Estimated by a model fitted to DFT

Q: What does ML-r2SCAN+rVV10 give for WSe₂ (0001) covered by NbP (103) (remark: this method failed a lab check: work of separation)?
A: The ideal work of separation is 0.39 J/m2.

Task: estimate the ML-r2SCAN+rVV10 result for SrCu₂O₂ (100) covered by YGa₂ (0001) (remark: this method failed a lab check: work of separation).
Answer: ideal work of separation 2.11 J/m2

Task: estimate the ML-r2SCAN+rVV10 result for MgO₂H₂ (0001) covered by ScRh₃ (111) (remark: this method failed a lab check: work of separation).
Answer: ideal work of separation 0.87 J/m2

Q: What does ML-r2SCAN+rVV10 give for Bi₂Se₃ (0001) covered by hexagonal CdS (0001)A?
A: The ideal work of separation is 0.28 J/m2.

Task: estimate the ML-r2SCAN+rVV10 result for ScSe (100) covered by Fe₃O₄ (100).
Answer: ideal work of separation 1.77 J/m2

Q: What does ML-r2SCAN+rVV10 give for Fd-3m YRh2(111) on R-3m Ba3Nb2O8(0001) (remark: this method failed a lab check: work of separation)?
A: The ideal work of separation is 1.34 J/m2.

Q: What does ML-r2SCAN+rVV10 give for Pm-3m AuZn(110) on P-6m2 MoP(10-11)?
A: The ideal work of separation is 2.69 J/m2.

Q: What does ML-r2SCAN+rVV10 give for I4/mcm CoSn2(101) on P4/nmm LaCuOSe(101) (remark: this method failed a lab check: work of separation)?
A: The ideal work of separation is 0.69 J/m2.

Q: What does ML-r2SCAN+rVV10 give for Ag (110) covered by Sn (101)?
A: The ideal work of separation is 1.67 J/m2.

Q: What does ML-r2SCAN+rVV10 give for Nb₃Pt (110) covered by Pd₄Se (100)?
A: The ideal work of separation is 4.89 J/m2.

Q: What does ML-r2SCAN+rVV10 give for CaTe (100) covered by BaSnO₃ (100)?
A: The ideal work of separation is 0.94 J/m2.

Task: estimate the ML-r2SCAN+rVV10 result for an AgMg (110) coating on Mn5Si3-type Ti₅Si₃ (101̄0) (remark: this method has passed no lab check, and failed one on pairs that react).
Answer: ideal work of separation 2.21 J/m2

Q: What does ML-r2SCAN+rVV10 give for Pnma MoGe2(001) on Pnma Fe3C(110)?
A: The ideal work of separation is 3.44 J/m2.

Task: estimate the ML-r2SCAN+rVV10 result for a Co (0001) coating on TiSi₂ (010) (C49 type) (remark: this method has passed no lab check, and failed one on pairs that react).
Answer: ideal work of separation 4.05 J/m2

Q: What does ML-r2SCAN+rVV10 give for a Mo (110) coating on spinel-type ZnAl₂O₄ (001) (remark: this method failed a lab check: a work of adhesion's change between two substrates)?
A: The ideal work of separation is 1.72 J/m2.

Task: estimate the ML-r2SCAN+rVV10 result for a Pd (001) coating on SiC (112̄0) (4H type) (remark: this method failed its lab check).
Answer: ideal work of separation 3.55 J/m2

Q: What does ML-r2SCAN+rVV10 give for ZrTe (112̄0) covered by Mo (111)?
A: The ideal work of separation is 2.84 J/m2.

Task: estimate the ML-r2SCAN+rVV10 result for a CoAl (110) coating on ilmenite-type MgTiO₃ (0001) (remark: this method failed a lab check: a work of adhesion's change between two substrates).
Answer: ideal work of separation 0.76 J/m2

Task: estimate the ML-r2SCAN+rVV10 result for Ba₄Sb₂O (101) covered by Si (110).
Answer: ideal work of separation 1.4 J/m2

Task: estimate the ML-r2SCAN+rVV10 result for Mo₅Ge₃ (101) covered by TiGa₃ (101).
Answer: ideal work of separation 3.87 J/m2

Q: What does ML-r2SCAN+rVV10 give for DyH₂ (110) covered by Pd₇Se₂ (101̄)?
A: The ideal work of separation is 2.71 J/m2.

Q: What does ML-r2SCAN+rVV10 give for P63/mmc NiSb(0001) on Fm-3m Co2FeAl(100)?
A: The ideal work of separation is 3.33 J/m2.

Q: What does ML-r2SCAN+rVV10 give for RbN₃ (001) covered by IrO₂ (110) (remark: this method failed a lab check: work of separation)?
A: The ideal work of separation is 1.49 J/m2.

Task: estimate the ML-r2SCAN+rVV10 result for P63/mmc ZrNi3(0001) on Fm-3m KCl(100) (remark: this method failed a lab check: work of separation).
Answer: ideal work of separation 0.62 J/m2